Neural-network predictions for real and hypothetical materials

## orthorhombic Be8SiGe7As12P4 (F222)
ML-DFT (r2SCAN) results
isotopically pure average lattice thermal conductivity at 300 K (r2SCAN, BTE): 44 W/mK

## glassy silicon scandium yttrium titanium oxide (Si0.72Sc0.13Y0.12Ti0.03O1.875)
ML-DFT (r2SCAN) results
remark: a learned potential made the glass
predicted Eg (with band tails): 3.97 eV

## amorphous AlHoO3/Ga2AsSb heterojunction
ML-r2SCAN with hybrid band edges results
remark: a learned potential made the glass; this method failed a lab check; 4f levels left out
conduction-edge offset (AlHoO3 relative to Ga2AsSb): 2.58 eV

## rhombohedral RbLaO2(10-14)/cubic MgSe(100)
ML-r2SCAN+rVV10 results
remark: this method failed a lab check
interface separation energy: 0.68 J m-2

## monoclinic In10Mo3S24 (C2)
ML-DFT (r2SCAN) results
me*: 4.7 m0

## (10-11) hexagonal TiNi2 surface (P6222)
ML-DFT (r2SCAN) results
E_surf: 2.36 J m-2

## VRh3/4H-SiC(000-1)
ML-r2SCAN with HSE06 band edges results
remark: this method failed a lab check
Schottky barrier height for electrons: 1.33 eV

## amorphous Sb31In20Ge49
ML-r2SCAN+rVV10 results
remark: a learned potential made the glass
ΔEf: 0.08 eV atom⁻¹